Surrogate-model predictions

NbO(100) grown on InGaP₂(100) [zincblende (110)]
functional: ML-estimated r2SCAN+rVV10
remark: this method failed a lab check: work of separation
ideal work of separation: 2.33 J/m²

SrPd₅(0001) grown on CrBr₃(0001)
functional: ML-estimated r2SCAN+rVV10
remark: this method failed a lab check: work of separation
ideal work of separation: 0.75 J/m²

Os(0001) grown on GaAs(111)B
functional: ML-estimated r2SCAN+rVV10
remark: this method failed a lab check: work of separation
ideal work of separation: 2.66 J/m²

TiSi₂(001) [Fddd] grown on K₂MgH₄(001)
functional: ML-estimated r2SCAN+rVV10
remark: this method failed a lab check: work of separation
ideal work of separation: 0.75 J/m²

Bi(01-12) grown on LaZn₅(11-21)
functional: ML-estimated r2SCAN+rVV10
ideal work of separation: 1.71 J/m²

Zr₃AlN(010) grown on CaCN₂(11-20)
functional: ML-estimated r2SCAN+rVV10
remark: this method failed a lab check: work of separation
ideal work of separation: 1.31 J/m²

ZnO(11-20) grown on NiWO₄(120)
functional: ML-estimated r2SCAN+rVV10
ideal work of separation: 1.43 J/m²

Sc₂Te₃(001) grown on SrHfO₃(001)
functional: ML-estimated r2SCAN+rVV10
ideal work of separation: 1.48 J/m²